Sc2GeTe4 (C2/m), substitutional zirconium impurity at the scandium site (ZrSc)
functional: ML-HSE06
remark: further charges may be stable
(0/+1) CTL above the VBM: 0.8 eV

Ga(010) on Li2O(111) (antifluorite structure)
functional: ML-r2SCAN+rVV10
remark: this method failed a lab check
work of interfacial separation per unit area: 0.4 J/m²

Nd5Hf3C8 (P-1)
functional: ML-r2SCAN
bulk modulus: 118 GPa

Al(SO4)F (C2/c)
functional: ML-r2SCAN
hole effective mass: 3 m0

Fe15Zr4O24 (P-3m1)
functional: ML-r2SCAN+U and HSE06
static relative permittivity: 17

Hf2Ga3 on Si(111)
functional: ML-r2SCAN
interfacial energy: 0.8 J/m²

Ti2PtAuBC (P-3m1), (10-10) surface
functional: ML-r2SCAN
E_surf: 1.9 J/m²

1L-antimonene on an Au(111) electrode
functional: ML-r2SCAN+rVV10
Wad (unrelaxed): 0.9 J/m²

FeNb3 (Immm), (015) slab
functional: ML-r2SCAN
work function φ: 3.8 eV

Cs2NaRhI6 (C2/c)
functional: ML-HSE06
high-frequency dielectric constant ε∞: 4.2

SrZnAl (Pnma), (110) slab
functional: ML-PBEsol
E_surf: 0.8 J/m²

ordered In0.5Al0.5P (I212121), (102) slab
functional: ML-r2SCAN
ionisation energy: 5.7 eV